Surrogate-model predictions

ML-predicted hybrid DFT (HSE06) run on monoclinic HfO2 [P21/c], Ta on Hf's site next to interstitial vanadium (V, which isn't a vacancy) (remark: shallow levels aren't counted) finished: transition level above valence band (+3/+2) = 2.94 eV